Machine-learning estimates, not calculations

- I4/mcm Ni2B(110) on P42/mnm SnO2(110): surrogate r2SCAN+rVV10 (remark: this method failed a lab check: work of separation) interface separation energy 2.04 J m-2
- P213 RuSi(100) on P42/ncm AuBr(001): surrogate r2SCAN+rVV10 interface separation energy 0.67 J m-2
- Pm-3m TmMg(100) on P63/mmc Lu(0001): surrogate r2SCAN+rVV10 interface separation energy 2.39 J m-2
- film of YSi<sub>2</sub>(10-10) (P6/mmm) on WB(112) (I4<sub>1</sub>/amd): surrogate r2SCAN+rVV10 interface separation energy 2.67 J m-2
- P63/mmc Co(0001) on Cmcm SrSn(001): surrogate r2SCAN+rVV10 interface separation energy 1.86 J m-2
- film of TaN(10-10) (P-6m2) on Mo(110) (Im-3m): surrogate r2SCAN+rVV10 interface separation energy 3.59 J m-2
- film of LaPt<sub>2</sub>(110) (Fd-3m) on La<sub>2</sub>Hf<sub>2</sub>O<sub>7</sub>(110) (Fd-3m): surrogate r2SCAN+rVV10 (remark: this method failed a lab check: work of separation) interface separation energy 1.22 J m-2
- film of Sb(0001) (R-3m) on Y<sub>4</sub>C<sub>5</sub>(110) (Pbam): surrogate r2SCAN+rVV10 interface separation energy 1.02 J m-2
- film of Fe<sub>3</sub>Al<sub>2</sub>Si<sub>4</sub>(021) (Cmcm) on Fe(110) (Im-3m): surrogate r2SCAN+rVV10 interface separation energy 4.28 J m-2
- Pnma Pt2Ge3(100) on Fm-3m Co2FeAl(111): surrogate r2SCAN+rVV10 interface separation energy 3.81 J m-2
- RuAl(110) on top of WO<sub>3</sub>(001) (monoclinic tungsten trioxide type): surrogate r2SCAN+rVV10 (remark: this method failed a lab check: a work of adhesion's change between two substrates) work of interfacial separation per unit area 1.13 J m-2
- film of Ni<sub>3</sub>C(01-12) (R-3c) on YZn(111) (Pm-3m): surrogate r2SCAN+rVV10 interface separation energy 4.19 J m-2
- P6/mmm YCu5(0001) on Pm-3m CoGa(110): surrogate r2SCAN+rVV10 interface separation energy 3.3 J m-2
- film of Ir(111) (Fm-3m) on RuO<sub>2</sub>(101) (P4<sub>2</sub>/mnm): surrogate r2SCAN+rVV10 interface separation energy 2.64 J m-2
- film of PdCu<sub>3</sub>(100) (Pm-3m) on BaMoO<sub>3</sub>(100) (Pm-3m): surrogate r2SCAN+rVV10 interface separation energy 1.9 J m-2
- film of Ni<sub>3</sub>Se<sub>2</sub>(11-20) (R32) on NiS(11-20) (R3m): surrogate r2SCAN+rVV10 interface separation energy 2.09 J m-2
- film of GdScO<sub>3</sub>(001) (Pnma) on CsS(011) (Immm): surrogate r2SCAN+rVV10 interface separation energy 0.51 J m-2
- Fm-3m TbAs(100) on Fm-3m Ca(100): surrogate r2SCAN+rVV10 interface separation energy 1.81 J m-2
- Im-3m Nb(110) on P-62m Pd2Si(10-10): surrogate r2SCAN+rVV10 interface separation energy 4.03 J m-2
- film of GaSe(0001) (P6<sub>3</sub>/mmc) on CaZnF<sub>4</sub>(112) (I4<sub>1</sub>/a): surrogate r2SCAN+rVV10 interface separation energy 0.34 J m-2
- CuZn(110) on NiSi(210) (MnP structure): surrogate r2SCAN+rVV10 (remark: this method has passed no lab check, and failed one on pairs that react) work of interfacial separation per unit area 2.78 J m-2
- film of ZrO<sub>2</sub>(100) (P4<sub>2</sub>/nmc) on CaZn<sub>2</sub>As<sub>2</sub>(0001) (P-3m1): surrogate r2SCAN+rVV10 interface separation energy 1.19 J m-2
- film of PtSb(10-11) (P6<sub>3</sub>/mmc) on Nb<sub>3</sub>Al<sub>2</sub>C(110) (P4<sub>1</sub>32): surrogate r2SCAN+rVV10 interface separation energy 3.54 J m-2
- film of VB<sub>2</sub>(10-11) (P6/mmm) on Gd<sub>2</sub>BiO<sub>2</sub>(001) (I4/mmm): surrogate r2SCAN+rVV10 interface separation energy 2.66 J m-2
- Pm-3m SrTiO3(100) on Fm-3m TmN(100): surrogate r2SCAN+rVV10 interface separation energy 1.35 J m-2
- P21/c Pd7Se2(001) on Pa-3 RuS2(100): surrogate r2SCAN+rVV10 (remark: this method failed a lab check: work of separation) interface separation energy 1.83 J m-2
- P63/mmc Ru2B3(10-10) on F-43m ScPtSb(110): surrogate r2SCAN+rVV10 (remark: this method failed a lab check: work of separation) interface separation energy 2.67 J m-2
- film of SrZrN<sub>2</sub>(10-14) (R-3m) on NiF<sub>2</sub>(100) (P4<sub>2</sub>/mnm): surrogate r2SCAN+rVV10 interface separation energy 0.82 J m-2
- film of NbAu<sub>2</sub>(10-10) (P6/mmm) on RbSmO<sub>2</sub>(0001) (R-3m): surrogate r2SCAN+rVV10 (remark: this method failed a lab check: work of separation) interface separation energy 0.71 J m-2
- Pm-3m MgAu(110) on P63/mmc PtSn(10-10): surrogate r2SCAN+rVV10 interface separation energy 1.58 J m-2
- film of La(0001) (P6<sub>3</sub>/mmc) on Ti<sub>2</sub>GaN(0001) (P6<sub>3</sub>/mmc): surrogate r2SCAN+rVV10 interface separation energy 2.79 J m-2
- P63/mmc SrAgP(10-14) on Fm-3m PbSe(100): surrogate r2SCAN+rVV10 interface separation energy 1.02 J m-2